Surrogate-model predictions

Crystal  Symmetry  Case  Theory  Pairing energy for Fermi energy at the conduction band edge (positive = bound) [eV]
hexagonal boron nitride  -  defect pair of substitutional niobium on the boron site and substitutional carbon on the nitrogen site  ML-hybrid DFT (HSE06)  0.03
wurtzite GaN  P63mc  Na on Ga's site next to Si on Ga's site  estimated hybrid DFT (HSE06)  1.12